Estimates from a network trained on simulations for materials that may not exist (not calculations).

ML-r2SCAN+U and HSE06 predicts that rhombohedral MoNi<sub>2</sub>ZnO<sub>6</sub> in No. 146 has a largest piezoelectric energy harvesting (PEH) figure of merit of 26.4 GPa.

ML-DFT (r2SCAN) gives rhombohedral rubidium chlorate in No. 160 a largest piezoelectric energy harvesting (PEH) figure of merit of 0.2 GPa.

ML-DFT (r2SCAN) gives monoclinic NaCaBe<sub>2</sub>B<sub>2</sub>Se<sub>6</sub>F in No. 9 a largest piezoelectric energy harvesting (PEH) figure of merit of 1.2 GPa.

ML-r2SCAN+rVV10 and r2SCAN gives hexagonal cadmium selenide in No. 181 a largest piezoelectric energy harvesting (PEH) figure of merit of 1.0 GPa.

ML-r2SCAN+U and HSE06 gives orthorhombic PbNiTe<sub>2</sub>O<sub>6</sub> in No. 36 a largest piezoelectric energy harvesting (PEH) figure of merit of 16.5 GPa.

ML-DFT (r2SCAN) predicts that Ti4TlNO7 in P1 has a largest piezoelectric energy harvesting (PEH) figure of merit of 2.9 GPa.

ML-DFT (r2SCAN) gives monoclinic Sn<sub>4</sub>Mg<sub>9</sub>Ca<sub>3</sub>Sr<sub>4</sub>N<sub>16</sub> in No. 8 a largest piezoelectric energy harvesting (PEH) figure of merit of 4.8 GPa.

ML-DFT (r2SCAN) predicts that Na3Li3CrSCl2O8 in P-43m has a largest piezoelectric energy harvesting (PEH) figure of merit of 2.0 GPa.

ML-DFT (r2SCAN) gives rhombohedral CsMgN<sub>3</sub>O<sub>6</sub> in No. 146 a largest piezoelectric energy harvesting (PEH) figure of merit of 0.3 GPa.

ML-DFT (r2SCAN) predicts that triclinic CrSi<sub>3</sub>As<sub>2</sub> in No. 1 has a largest piezoelectric energy harvesting (PEH) figure of merit of 0.5 GPa.

ML-DFT (r2SCAN) gives monoclinic SnLi<sub>2</sub>SeS<sub>4</sub> in No. 4 a largest piezoelectric energy harvesting (PEH) figure of merit of 0.8 GPa.

ML-DFT (r2SCAN) predicts that rhombohedral Rb<sub>3</sub>B<sub>6</sub>O<sub>10</sub>Cl in No. 160 has a largest piezoelectric energy harvesting (PEH) figure of merit of 1.4 GPa.

ML-r2SCAN+U and HSE06 predicts that hexagonal PbMn<sub>3</sub>O<sub>8</sub> in No. 186 has a largest piezoelectric energy harvesting (PEH) figure of merit of 1.3 GPa.

ML-r2SCAN+U and HSE06 predicts that monoclinic Zr<sub>4</sub>Mo<sub>2</sub>MgO<sub>12</sub> in No. 5 has a largest piezoelectric energy harvesting (PEH) figure of merit of 1.7 GPa.

ML-r2SCAN and HSE06 predicts that CsCrSb2S7 in P21 has a largest piezoelectric energy harvesting (PEH) figure of merit of 0.4 GPa.

ML-r2SCAN+rVV10 and r2SCAN predicts that orthorhombic AlCdGeAs<sub>3</sub> in No. 17 has a largest piezoelectric energy harvesting (PEH) figure of merit of 0.1 GPa.